Surrogate-model predictions

4H-SiC (P63mc), In substituting for C next to the In-on-C substitution; estimated HSE06 (remark: shallow levels aren't counted); transition level for -1/-2 relative to the VBM: 2.42 eV
monoclinic HfO2 (P21/c), nearest-neighbor pair of Ti substituting for Hf and Br at an O site; estimated HSE06 (remark: shallow levels aren't counted); E(-1/-2) − E_VBM: 5.56 eV